Learned estimates of DFT results for known or invented materials

At the ML-DFT (r2SCAN) level, Tb2Ni2In in Cmmm shows a plasma frequency of 4.38 eV.

At the ML-r2SCAN+rVV10 level, orthorhombic Pb3O4 (100)/tetragonal GeO2 (110), fit 2 (remark: this method failed a lab check) shows an ideal work of separation of 1.13 J/m².

At the ML-DFT (PBEsol) level, elpasolite BiKCs2F6 shows an estimated band gap of 4.85 eV.

At the ML-r2SCAN+rVV10 with HSE06 band edges level, rhombohedral KNdTe2 (10-11) contacted by cubic Rh (110), fit 2 (remark: this method failed a lab check; 4f levels left out) shows a ΦBn of 0.74 eV.

At the ML-r2SCAN+rVV10 with HSE06 band edges level, an orthorhombic Cd2GeAs4 (001)/tetragonal AlGaAs2 (001) [zincblende (100)] junction shows a valence-band edge of Cd2GeAs4 above that of AlGaAs2 of 0.17 eV.

According to ML-r2SCAN, quasi-harmonic to first order, LuB3O6 in Ibam has an average linear CTE at 300 K (r2SCAN) of 3.8 ppm/°C.

At the ML-DFT (r2SCAN) level, amorphous Nb65P35 (at.%) (remark: a learned potential made the glass) shows a formation energy per atom (E_form) of -0.65 eV per atom.

At the ML-r2SCAN+rVV10 level, the Pd (111)/single-layer SnS2 contact shows an energy per unit area to separate the interface into unrelaxed slabs of 1.82 J/m².

According to ML-hybrid DFT (HSE06), triclinic CoSi15Ge8N32 in #1 has an estimated band gap of 2.10 eV.

According to ML-RPBE, the (01-11) surface plane of trigonal Ti-Fe-Al compound TiFeAl in #164 has an adsorption energy of OH calculated with the RPBE functional of -1.49 eV.

According to an ML model of a learned potential, amorphous (SiO2)0.854(Sc2O3)0.081(TiO2)0.065 has a density of 2.35 g/cm3.

According to ML-DFT (r2SCAN), amorphous Co61Fe19Si4B16 (at.%) (remark: a learned potential made the glass; the modulus is about 15% above a fully relaxed glass's) has an elastic modulus of 174 GPa.

According to ML-r2SCAN+rVV10, amorphous In12As45Sb27Se16 (at.%) (remark: a learned potential made the glass) has a density of 5.60 g/cm3.

According to ML-DFT (r2SCAN), the (110) surface plane of orthorhombic barium copper oxide (Ba3Cu2O5) in #17 has an ionization energy of 3.01 eV.

According to ML-r2SCAN and r2SCAN+rVV10, trigonal Ga2BAsS2 in #156 has an electronic dielectric constant of 7.34.

At the ML-HSE06 on a learned potential's paths level, O_i migration in monoclinic Al2CuNdLa2O9 in #13 (ion charge: -2, path: the easiest) shows a migration barrier of 0.84 eV.